ML-DFT-r2SCAN predicts that Y4Sc4Sb2Te2PSe3 (R3m) has a lowest principal unscreened plasma frequency of 1.69 eV.
ML-DFT-r2SCAN gives tetragonal SnScAl2 (P4/mmm) a lowest principal unscreened plasma frequency of 6.28 eV.
ML-DFT-r2SCAN gives orthorhombic Ho2Ta3AlCoNi2 (Immm) a lowest principal unscreened plasma frequency of 2.15 eV.
ML-DFT-r2SCAN predicts that monoclinic Mg8NiNb2 (C2/m) has a lowest principal unscreened plasma frequency of 2.42 eV.
ML-r2SCAN+rVV10 gives Ba4Cd (Cmmm) a lowest principal unscreened plasma frequency of 1.69 eV.
ML-DFT-r2SCAN gives monoclinic Ca24Si3Pd2Pt4 (Pc) a lowest principal unscreened plasma frequency of 1.41 eV.
ML-DFT-r2SCAN gives tetragonal HoRh2Ge2 (I4/mmm) a lowest principal unscreened plasma frequency of 3.54 eV.
ML-DFT-r2SCAN predicts that rhombohedral LaCoRhIn (R3m) has a lowest principal unscreened plasma frequency of 2.44 eV.
ML-DFT-r2SCAN gives tetragonal RhPd2Cu9 (P4/mmm) a lowest principal unscreened plasma frequency of 5.57 eV.
ML-DFT-r2SCAN gives monoclinic Sc6HB3S2 (C2/m) a lowest principal unscreened plasma frequency of 1.90 eV.
ML-DFT-r2SCAN gives monoclinic Ti3Ni2Ir2 (C2/m) a lowest principal unscreened plasma frequency of 2.64 eV.
ML-DFT-r2SCAN predicts that Zn7Ga5Mo3Ru6 (Immm) has a lowest principal unscreened plasma frequency of 1.82 eV.